Surrogate-model predictions

wurtzite GaN, F on N's site next to interstitial Cu by ML-predicted HSE06 (remark: shallow levels aren't counted) => +1/-1 thermodynamic level (from VBM) 3.17 eV
wurtzite ZnO [P63mc], extra Cr atom between lattice sites next to a single Co interstitial by ML-estimated HSE06 (remark: shallow levels aren't counted) => transition level above valence band (+2/+1) 1.79 eV
monoclinic ZrO2, one B atom in place of a host Zr atom immediately neighbouring a single Ba atom replacing Zr by surrogate HSE06 (remark: shallow levels aren't counted) => ε(0/-1) − E_V 0.98 eV
rhombohedral LaAlO3 [R-3c], Nb_Al substitution next to a Ti atom occupying an Al site by surrogate HSE06 (remark: shallow levels aren't counted) => +1/0 level relative to the VBM 4.39 eV
wurtzite AlN, 1NN complex of Cd on the Al sublattice with substitutional La on the Al site by surrogate HSE06 (remark: shallow levels aren't counted) => +1/0 thermodynamic level (from VBM) 0.49 eV
diamond cubic silicon [Fd-3m], pair made of a substitutional Ti dopant and vanadium in an interstitial position by surrogate HSE06 (remark: shallow levels aren't counted) => E(+/0) - E_VBM 1 eV